Estimates, from a fitted model

# ML-estimated E_g [eV]; ML-estimated melting temperature [K]; ML-estimated formation enthalpy [eV/atom]
MnSiAg₀.₀₂Cu₁.₉₈S₄ is 2.60, 1260, -0.73
H22C22Se2S2N2 is 2.22, 476, 0.08
I2 N1 Pb1 Rb1 is 2.00, 670, -0.58
As1 Na1 Pd1 S4 is 1.66, 757, -0.51
In₀.₇Ga₁.₃O₃ is 3.80, 2013, -2.1
Ce₀.₉Y₀.₁KSe₄ is 1.49, 1165, -1.4
LuCu₀.₈Na₀.₂S₂ is 2.22, 1570, -1.6
Ag2 Ge2 S8 Sr3 is 2.68, 1269, -1.2
Cu1 Se3 Sr1 Y1 is 2.10, 1502, -1.8
Cu1 Er2 Gd4 O10 is 2.56, 2150, -3.5
Ca2ZnTeO6 is 4.27, 1852, -2.4
Ga1 K3 N2 is 1.56, 975, -0.26
As2 Ce1 Rb3 S8 is 2.16, 944, -1.1
LiCdAsS4 is 2.69, 904, -0.62
K3Bi2Br9 is 2.63, 778, -1.3
C₀.₉₆Co₀.₀₄ is 2.67, 1813, 0.11
Mo₀.₁₃W₀.₈₇S₁.₄₄Se₀.₅₆ is 1.91, 1565, -0.8
AlNa(ClS3)2 is 2.75, 512, -0.8
As1 Na1 O5 Zr1 (Pna2₁) is 4.91, 1552, -2.6
Lu₀.₁₄Tm₀.₈₆VO₄ is 3.70, 2014, -3.2
K0.75Na0.25Sb is 0.82, 824, -0.42
O19 Pb3 S4 Tm2 V2 is 2.71, 1199, -2.1
Sn0.44Te0.35Pb0.65Se0.56 is 0.19, 1026, -0.38
In1 Mg2 Se5 Sm1 (Cmc2₁) is 2.12, 1367, -1.4
Br6 Co1 Rb4 is 3.40, 766, -1.7
RbSc(TeO3)2 is 3.92, 1241, -2.0
Rb₀.₆Cs₂.₄NdBr₆ is 5.07, 1043, -2.2
Ga1 Sn1 Te1 (R3̄m) is 0.89, 888, -0.37
Al6 Gd2 K2 S13 is 3.46, 1396, -1.6
Ca4 O9 Sb2 is 4.47, 2294, -2.7
Gd₁.₄Sc₂.₆S₆ is 1.89, 1765, -2.2
PrErTe3 is 0.83, 1731, -1.6